Q: What does ML-r2SCAN give for MgCdTe₂ in P3m1?
A: The static dielectric constant κ is 8.9.

Task: estimate the ML-HSE06 result for Tb on Zn's site in ZnS in P63mc (remark: further charges may be stable; 4f levels left out).
Answer: ε(+1/0) − Ev 3.36 eV

Q: What does ML-r2SCAN give for (Ti,La)Ox-inserted amorphous SiO₂/HfO₂ (inserted cations: 75% Ti, 25% La) (remark: a learned potential made the glass; this method failed a lab check; the HfO2 is largely crystalline)?
A: The ΔVT is -0.219 V.

Task: estimate the ML-r2SCAN result for the (107) surface plane of Nb₂Au in I4/mmm.
Answer: electron work function 4.18 eV

Q: What does ML-HSE06+SOC give for In0.5Ga0.5As0.8125P0.1875/In0.125Al0.875As on In0.5Al0.25Ga0.25As0.3125P0.6875(001) (remark: this method failed a lab check)?
A: The conduction band lineup (In₀.₁₂₅Al₀.₈₇₅As measured from In₀.₅Ga₀.₅As₀.₈₁₂₅P₀.₁₈₇₅) is 0.52 eV.

Task: estimate the ML-r2SCAN with HSE06 band edges result for the PtSn/InP (100) metal-semiconductor junction (remark: this method failed a lab check).
Answer: Schottky barrier Φn 0.43 eV

Q: What does ML-r2SCAN+rVV10 give for amorphous WH (atomic ratio W:H = 85:15, ρ = 2.692 g/cm³) (remark: a learned potential made the glass)?
A: The formation energy per atom is 0.57 eV/atom.

Q: What does ML-PBEsol give for the (103) surface plane of ThZn₂ in I4₁/amd?
A: The electron work function is 3.68 eV.

Task: estimate the ML-r2SCAN+rVV10 result for Sb(0001) on LaScO3(010) (orthorhombic perovskite structure) (remark: this method failed a lab check).
Answer: work of separation 0.79 J/m²

Q: What does ML-HSE06+SOC give for the interface of Mg₀.₅₆₂₅Cd₀.₄₃₇₅S with Ga₀.₁₂₅Al₀.₈₇₅As (substrate: GaAs(001)) (remark: this method failed a lab check)?
A: The valence band lineup (Cd₀.₄₃₇₅Mg₀.₅₆₂₅S measured from Al₀.₈₇₅Ga₀.₁₂₅As) is -1.64 eV.

Q: What does ML-r2SCAN+U give for Sr₃SnO₄ in Pmn2₁ (at 300 kelvin)?
A: The monoisotopic lattice thermal conductivity is 3.7 W/m·K.

Q: What does ML-r2SCAN+rVV10 give for the neutral tellurium vacancy in Sr₄Ca₈Mn₃Te₁₅ in P2₁/c (Te-rich)?
A: The defect formation enthalpy ΔHf is 4.14 eV.

Task: estimate the ML-r2SCAN result for GaGe3Se2S in P21/c (remark: without LO-TO splitting).
Answer: highest optical phonon frequency at Γ 364 cm-1

Task: estimate the ML-PBEsol result for the (201) surface plane of ScGa₂Ge in P4/mmm.
Answer: surface energy 0.82 J/m²

Task: estimate the ML-r2SCAN+rVV10 with HSE06 band edges result for the TiRu (110) [Pm3̄m]/AlInP₂ (100) [P4̄m2] [zincblende (110)] interface (remark: this method failed a lab check).
Answer: Schottky barrier Φn 0.74 eV

Task: estimate the ML-r2SCAN result for the neutral niobium vacancy in Ca₂NbO₃N in Cmc2₁ (Nb-rich).
Answer: defect formation enthalpy ΔHf 11.14 eV